Estimated by a model fitted to DFT

ML-predicted r2SCAN gives interstitially diffusing Cd [0] in YF3 (orthorhombic) a diffusion barrier of 0.62 eV.